Approximate values: calculated results with some random noise added.

In the case of sulfur interstitial migration in zircon-type ZrSiO₄ (doubly positive), the upper bound on the migration barrier (in all three dimensions) from approximate r²SCAN is 1.84 eV.
Note on Ti migration by the interstitial mechanism in GeO2 (P42/mnm, rutile, charge +2) (remark: At the highest saddle the closed shell isn't the lowest electronic state): upper bound on the migration barrier (in all three dimensions) with approximate r²SCAN is 2.3 eV.
Within approximate r²SCAN, the upper bound on the migration barrier (within the (2 0 -1) plane) for iron interstitial migration in β-Ga₂O₃ (doubly positive, unpaired electrons: 4) comes to about 0.86 eV.
The table lists the approximate r²SCAN upper bound on the migration barrier (in all three dimensions) for Ta migration by the interstitial mechanism in GeO2 (P42/mnm, rutile, charge +3) as 2.80 eV.
